Estimates, from a fitted model

# ML-estimated band gap [eV]; ML-estimated volume per atom [Å^3]; ML-estimated bulk modulus B [GPa]
ZnPr<sub>2</sub>S<sub>4</sub>: 2.55, 22.8, 68
BrCl<sub>5</sub>: 2.82, 28.7, 6.7
K<sub>6</sub>PS<sub>5</sub>I: 3.19, 30.7, 18.4
W<sub>2</sub>OsCaO<sub>8</sub>: 1.23, 12.21, 127
In<sub>6</sub>Cd<sub>2</sub>Na<sub>2</sub>GeTe<sub>14</sub>: 1.22, 33.8, 23.2
Ga<sub>1.6</sub>Sb<sub>0.4</sub>Te<sub>0.06</sub>: 0.77, 22.7, 50
ReTeSe: 0.80, 22.5, 76
NbLiRb<sub>2</sub>O<sub>4</sub>: 5.09, 18.13, 34.9
FeGa<sub>2.03</sub>Al<sub>0.97</sub>: 0.32, 15.53, 102
Bi<sub>2</sub>YFO<sub>4</sub>: 2.69, 15.09, 89
Li2SiTeO6: 5.12, 10.00, 100
ReRb<sub>2</sub>Br<sub>6</sub>: 2.01, 32.5, 14.8
Cd<sub>2</sub>CBr<sub>2</sub>N<sub>2</sub>: 3.59, 20.2, 36.6
Te0.42Se0.58: 1.11, 28.9, 18.0
In<sub>3</sub>LiAs<sub>2</sub>Se<sub>2</sub>: 1.25, 26.9, 43.6
hexagonal Be<sub>0.92</sub>Co<sub>0.08</sub>O (P6<sub>3</sub>mc, hexagonal): 5.34, 7.64, 187
Hg<sub>2</sub>SrAs<sub>2</sub>: 0.22, 25.6, 50
Ca0.25Sr4.75Ta4O15: 4.39, 13.36, 131
Mg<sub>2</sub>Tm<sub>2</sub>O<sub>5</sub>: 6.03, 11.67, 150
B6O13: 5.72, 12.41, 15.3
Mg<sub>2</sub>Rb<sub>2</sub>Te<sub>3</sub>: 2.93, 37.1, 20.1
ZnCs2Si2As4: 1.61, 28.9, 24.0
orthorhombic C<sub>4</sub>H<sub>19</sub>Rb<sub>19</sub>Cd<sub>7</sub>N<sub>4</sub>S<sub>19</sub> (Cmcm, orthorhombic): 2.90, 22.1, 18.4
BBiWO<sub>6</sub>: 3.22, 12.52, 85
ZnS0.92O0.08: 3.28, 19.19, 81
Cr<sub>0.2</sub>SnH<sub>6</sub>C<sub>1.8</sub>S: 2.79, 13.05, 10.5
Na<sub>3</sub>V<sub>0.2</sub>As<sub>0.8</sub>Se<sub>4</sub>: 1.87, 25.5, 22.5
ordered MgSnAs<sub>0.5</sub>P<sub>1.5</sub>: 1.75, 25.3, 60
SbNO: 2.59, 17.89, 27.8
Tm0.95Tb0.05PO4: 8.47, 11.71, 156
Sn0.17Ge0.83O2: 4.31, 10.03, 221
BaSiAg<sub>2</sub>Se<sub>4</sub>: 1.79, 25.8, 42.3